## LaAg4Bi4 (I4/m)
ML-r2SCAN+rVV10 results
elastic modulus c33: 80 GPa

## Y6TiP3Ir7 (P1, No. 1)
ML-r2SCAN results
elastic modulus c33: 236 GPa

## Sc12CoSi5 (Immm, No. 71)
ML-r2SCAN results
elastic modulus c33: 143 GPa

## La2Ag3Zn4In (P-4m2, No. 115)
ML-r2SCAN results
elastic modulus c33: 93 GPa

## Cu2P2O7 (copper pyrophosphate) (C2/m, No. 12)
ML-r2SCAN results
elastic modulus c33: 191 GPa

## Na4Ce3YS8 (R-3m)
ML-r2SCAN results
elastic modulus c33: 72 GPa

## Tl2SnSi2S6 (P-3, No. 147)
ML-r2SCAN+rVV10 results
elastic modulus c33: 43 GPa

## Co3B (tricobalt boride) (Cmcm, No. 63)
ML-r2SCAN results
elastic modulus c33: 382 GPa

## K3SnF7 (P4/mbm)
ML-r2SCAN results
elastic modulus c33: 59 GPa

## Mg5Sn6Rh5 (I4/mmm, No. 139)
ML-r2SCAN results
elastic modulus c33: 138 GPa

## Sr2LaNi2AlO7 (Ima2, No. 46)
ML-r2SCAN+U results
elastic modulus c33: 216 GPa

## Zr12Sc3Zn10Cu15 (P-1, No. 2)
ML-r2SCAN results
elastic modulus c33: 178 GPa

## FeScTeSe6 (P21/m, No. 11)
ML-r2SCAN+U results
elastic modulus c33: 50 GPa

## Ba2CaPd3 (P4/mmm)
ML-r2SCAN results
elastic modulus c33: 65 GPa

## LuInS2 (P63/mmc, No. 194)
ML-r2SCAN results
elastic modulus c33: 94 GPa

## Hg2CdZnS4 (I-42m)
ML-r2SCAN results
elastic modulus c33: 79 GPa